| Formula | Space group | Case | Functional | Remark | Result |
|---|---|---|---|---|---|
| YTaO4 | Cmc21 | (010) surface, from the bulk band edges | ML-HSE06 | - | ionization energy 8.07 eV |
| Sr2Si | Pnma | Eu on Sr's site | ML-HSE06 | further charges may be stable | transition level above valence band (+1/0) 0.19 eV |
| CrSi2Ni28Mo | Pmmm | - | ML-r²SCAN | - | plasma frequency 2.82 eV |
| RhZn4Mg8Ca5Ba2 | P4/mmm | - | ML-r²SCAN | - | bulk modulus 30.6 GPa |
| Ti15GeO32 | P-4m2 | - | ML-r²SCAN | - | formation energy -3.22 eV/atom |
| ZnLaAsO | P4/nmm | Zr atom occupying a La lattice site (ZrLa) | ML-DD-RSH-CAM | further charges may be stable | transition level above valence band (+1/0) 1.32 eV |
| Rh9In7S24 | C2/m | - | ML-r²SCAN+rVV10 | - | mean lattice thermal conductivity with one isotope of each element at 300 K by the Boltzmann equation in r2SCAN 7.7 W/(m K) |
| La2Al3 | Fdd2 | - | ML-r²SCAN | - | plasma frequency 2.17 eV |
| Co2Sc3Ge4AsS11 | P6_3mc | - | ML-r²SCAN+rVV10 | - | shear modulus 26.4 GPa |
| Pb5IrTi7O20 | P-1 | Ti–Ir antisite pair, charge: 0 | ML-r²SCAN | - | energy to exchange two nearby atoms 0.15 eV |
| Ga2Fe2Sm(110) surface | P4/nmm | - | ML-r²SCAN | - | adsorption energy of H2O by r2SCAN -0.80 eV |
| ScHf3N5 | Cm | Si on Hf's site, in the growth that favours it most | ML-r²SCAN with HSE06 band edges | further charges may be stable | formation energy with Fermi level in mid gap 2.08 eV |
| In4CdP4S | P2_1 | S on the P site (SP) | ML-r²SCAN with HSE06 band edges | further charges may be stable | transition level above valence band (+1/0) 1.44 eV |
| UCs6S6 | R-3 | - | ML-r²SCAN+rVV10 | - | hole mass 4.4 m_e |
| SnMgCo2Te4(001) surface | I-42m | - | ML-r²SCAN | - | ionization energy 5.07 eV |
| In4Sc3Zn | P4/mmm | - | ML-r²SCAN | - | predicted band gap 0.00 eV |
| MoZrO4(001) surface | P-1 | - | ML-r²SCAN | - | surface energy 1.33 J/m2 |
| interface of NaNbO3 with SrZr0.75Hf0.25O3, pseudomorphic on NaTaO3(001) | - | - | an ML model of a dielectric-dependent hybrid+SOC | this method failed a lab check | hole barrier from the first layer into the second 0.21 eV |
| HfLa2SrO6 | R3 | - | ML-r²SCAN | - | mean linear thermal expansion at 300 K 7.2 ppm/K |
| hexagonal Hf(0001)/trigonal Pd3P2S8(0001) | - | - | ML-r²SCAN+rVV10 with HSE06 band edges | this method failed a lab check | electron barrier 1.09 eV |
| amorphous Zr57Ti39Mg4 | - | - | ML-r²SCAN | a learned potential made the glass | density 5.70 g/cm³ |
| TiAc2O5 | Pnma | Ac on the Ti site (AcTi), growth conditions most conducive to defect formation | ML-r²SCAN with HSE06 band edges | further charges may be stable | formation energy with Fermi level in mid gap 1.45 eV |
| Lu0.6Hf0.4O1.24N0.31/SiGe3 stack | - | - | ML-r²SCAN with hybrid band edges | a learned potential made the glass; this method failed a lab check | electron barrier 2.12 eV |
| Fm-3m YP(100) on Pnma LaGaO3(100) | - | - | ML-r²SCAN+rVV10 | this method failed a lab check | work of separation 1.20 J/m² |